Rough figures, taken from calculations and perturbed at random.

In the case of the cubic Si(100)/tetragonal Cu2ZnGeSe4(001) heterojunction, the conduction offset (film less substrate) from approximate r²SCAN+rVV10 with HSE06 band edges is about 0.0 eV.
If approximate r²SCAN+rVV10 is used for a Re(0001) contact to ML MoSi2N4, the resulting unrelaxed work of separation is 0.89 J/m².
For a substitutional gallium impurity at the tin site paired with a substitutional sodium impurity at the tin site in α-tin monoxide (P4/nmm), approximate r²SCAN gives the binding energy (positive if they attract) (Ga_Sn(-1) + Na_Sn(-1) → Ga_Sn–Na_Sn(-2)) as 0.03 eV.
At the approximate HSE level, the metastable transition level above valence band (0/-1) for a substitutional beryllium impurity at the gallium site paired with a substitutional lithium impurity at the gallium site in gallium nitride (remark: the host may rearrange around Be_Ga–Li_Ga(0)) is 1.30 eV.
At the approximate r²SCAN level, the solute-vacancy binding energy (positive if they attract) for gold-vacancy-assisted migration of gold-site copper in gold is 0.03 eV.
Q: What is the approximate r²SCAN+rVV10 with HSE06 band edges conduction offset (film less substrate) for the cubic CaO(100)/β-KBiS2(11-20) heterojunction? A: about 3.26 eV.
For reference, the approximate HSE metastable transition level below conduction band (0/-1) for a substitutional cadmium impurity at the indium site paired with a substitutional cadmium impurity at the indium site in indium phosphide (remark: the host may rearrange around Cd_In–Cd_In(0)) is 1.60 eV.
Applied to the Mn-for-Al or Mn-for-Ga substitution at the heterointerface of AlAs on (001)-oriented GaAs (1.56·10¹⁴ at./cm²), approximate r²SCAN gives the energy relative to the main interface site (in place of Ga, in the interior of GaAs) as about -0.06 eV.
The approximate r²SCAN result for the binding energy (positive if they attract) (Sn_Si(0) + v_Si(-1) → Sn_Si–v_Si(-1)) of tin on a lattice site paired with a vacancy in silicon is about 1.03 eV.
Turning to Sc in Rh at 450 K, the approximate r²SCAN segregation energy at the deepest site amounts to -0.38 eV.
In this work, the free energy of segregation to grain boundaries for Ti in Rh at 400 K at the approximate r²SCAN level is about -0.14 eV.
For crystalline MoN on amorphous HfO2 with 7 O/nm² between them (remark: a learned potential made the glass), the unrelaxed work of separation expected from approximate r²SCAN is 3.25 J/m².
Going by approximate r²SCAN, the lowest energy found relative to the nearest pair (charge +1, 3.79 Å apart) for a substitutional aluminum impurity at the zinc site paired with a substitutional sulfur impurity at the oxygen site in zinc oxide should be about -0.26 eV.
For In substituting for Ge at the interface between GaAs and the Ge(110) substrate (1.46·10¹⁴ at./cm²), the segregation energy (from the interior of Ge) at the approximate r²SCAN level of theory is about -0.20 eV.
For an Os(10-10) contact to ML α-In2Se3 (octahedral In down) (remark: the sheet didn't stay whole), the unrelaxed work of separation at the approximate r²SCAN+rVV10 level of theory is 4.51 J/m².
For the hole barrier of an Y(0001) contact to ML SnS (remark: the sheet didn't stay whole; this method failed a lab check: a barrier's change between two contacts, against spectra), approximate r²SCAN+rVV10 with HSE06 band edges yields about 1.9 eV.
Approximate r²SCAN predicts the unrelaxed work of separation for largely disordered SrTa in contact with a-Al2O3 (remark: a learned potential made the glass) to be 3.79 J/m².
